Surrogate-model predictions for materials that may not exist:

Ba0.5Pb0.5TiO3/KTaO3 on K0.5Ag0.5Ta0.5Nb0.5O3(001) by an ML model of a dielectric-dependent hybrid with spin–orbit coupling (remark: this method failed a lab check) -> hole barrier from the first layer into the second 0.98 eV
interface of AgTaO₃ with SrZrₓHf₁₋ₓO₃ (x = 0.75), pseudomorphic on SrSn₀.₂₅Ti₀.₇₅O₃(001) by an ML model of a dielectric-dependent hybrid with spin–orbit coupling (remark: this method failed a lab check) -> hole barrier from the first layer into the second 1.05 eV
LaSc0.25In0.75O3/LaYO3 on La0.5Bi0.5LuO3(001) by an ML model of a dielectric-dependent hybrid with spin–orbit coupling (remark: this method failed a lab check) -> hole barrier from the first layer into the second 0.16 eV
K0.5Ag0.5Nb0.5Sb0.5O3/LaSc0.75Y0.25O3 on LaIn0.5Lu0.5O3(001) by an ML model of a dielectric-dependent hybrid with spin–orbit coupling (remark: this method failed a lab check) -> hole barrier from the first layer into the second 0.15 eV
interface of CaₓPb₁₋ₓTiO₃ (x = 0.5) with LaGaₓSc₁₋ₓO₃ (x = 0.25), pseudomorphic on LaAlO₃(001) by an ML model of a dielectric-dependent hybrid with spin–orbit coupling (remark: this method failed a lab check) -> hole barrier from the first layer into the second 1.36 eV
interface of NaTaₓSb₁₋ₓO₃ (x = 0.75) with BaSnₓTi₁₋ₓO₃ (x = 0.25), pseudomorphic on BaTiO₃(001) by an ML model of a dielectric-dependent hybrid with spin–orbit coupling (remark: this method failed a lab check) -> hole barrier from the first layer into the second -0.27 eV
interface of Ba₀.₅Pb₀.₅Hf₀.₇₅Ti₀.₂₅O₃ with KNbO₃, pseudomorphic on NdScO₃(001) by an ML model of a dielectric-dependent hybrid with spin–orbit coupling (remark: this method failed a lab check) -> hole barrier from the first layer into the second 0.51 eV
interface of LaScO₃ with BaₓCa₁₋ₓSnO₃ (x = 0.5), pseudomorphic on SrTiO₃(001) by an ML model of a dielectric-dependent hybrid with spin–orbit coupling (remark: this method failed a lab check) -> hole barrier from the first layer into the second 0.88 eV
interface of β-Ga₂O₃ with β-AlₓIn₁₋ₓGaO₃ (x = 0.5), pseudomorphic on β-Al₁.₅Ga₀.₅O₃(010) by an ML model of a dielectric-dependent hybrid with spin–orbit coupling (remark: this method failed a lab check) -> hole barrier from the first layer into the second -0.30 eV
interface of LaAlₓIn₁₋ₓO₃ (x = 0.25) with SrHfO₃, pseudomorphic on PbTiO₃(001) by an ML model of a dielectric-dependent hybrid with spin–orbit coupling (remark: this method failed a lab check) -> hole barrier from the first layer into the second 0.74 eV
interface of NaTaₓNb₁₋ₓO₃ (x = 0.25) with SrTiO₃, pseudomorphic on Ca₀.₅Pb₀.₅Zr₀.₅Sn₀.₅O₃(001) by an ML model of a dielectric-dependent hybrid with spin–orbit coupling (remark: this method failed a lab check) -> hole barrier from the first layer into the second -0.16 eV
interface of PbGeO₃ with NaSbO₃, pseudomorphic on CaTiO₃(001) by an ML model of a dielectric-dependent hybrid with spin–orbit coupling (remark: this method failed a lab check) -> hole barrier from the first layer into the second 1.94 eV
interface of YScO₃ with YₓBi₁₋ₓScO₃ (x = 0.5), pseudomorphic on Ba₀.₅Pb₀.₅Hf₀.₇₅Sn₀.₂₅O₃(001) by an ML model of a dielectric-dependent hybrid with spin–orbit coupling (remark: this method failed a lab check) -> hole barrier from the first layer into the second -0.60 eV
interface of Ba₀.₅Ca₀.₅Zr₀.₇₅Ge₀.₂₅O₃ with BaₓSr₁₋ₓTiO₃ (x = 0.5), pseudomorphic on AgNbO₃(001) by an ML model of a dielectric-dependent hybrid with spin–orbit coupling (remark: this method failed a lab check) -> hole barrier from the first layer into the second -0.72 eV
interface of SrZrₓSn₁₋ₓO₃ (x = 0.25) with SrₓPb₁₋ₓTiO₃ (x = 0.5), pseudomorphic on SrZrO₃(001) by an ML model of a dielectric-dependent hybrid with spin–orbit coupling (remark: this method failed a lab check) -> hole barrier from the first layer into the second -1.45 eV
β-Al0.25In0.5Ga1.25O3/β-AlGaO3 on β-Al1.5Ga0.5O3(001) by an ML model of a dielectric-dependent hybrid with spin–orbit coupling (remark: this method failed a lab check) -> hole barrier from the first layer into the second 0.43 eV